Surrogate-model predictions

α-Al2O3 (space group R-3c), Ti on Al's site next to interstitial Mn; surrogate HSE; binding energy (positive if they attract) (between neutral defects) 1.05 eV
4H-silicon carbide, N–K defect pair (N_Si–Kᵢ); ML-estimated HSE; binding energy (positive if they attract) (N_Si(+1) + K_i(+1) → N_Si–K_i(+2)) -0.03 eV